crystal	space group	case	functional	result
KCdB₃O₆	C2/c	-	ML-r²SCAN shifted to the HSE06 gap	theoretical maximum power conversion efficiency of a 0.5 μm thick solar cell from direct absorption 0 %
Sc2TiO5	C2/c	at 300 K	ML-r2SCAN meta-GGA	lattice thermal conductivity along the c axis 5 W/m·K
CuPd (110) deposited on rock salt-structured lithium chloride (001)	-	-	ML-r²SCAN+rVV10	interfacial distance 2.7 Å
ScNi₉As₄	Cm	-	ML-r2SCAN meta-GGA	atomic volume 13 Å³/atom
Ge₂H₂Pd₃RuAu	P1	-	ML-r2SCAN meta-GGA	bulk modulus 145 GPa
V₄Mn₂Al₃C₃	C2/c	-	ML-r2SCAN meta-GGA	R at λ = 550 nm 47 %
Ca2HfRh2CN2	P3	-	ML-r2SCAN meta-GGA	unscreened free-carrier plasma energy ħω_p 4.3 eV
Y2Pd3CuAl4	P-4m2	-	ML-r2SCAN meta-GGA	Fermi velocity vF (rms) 5.4 ×10⁵ m/s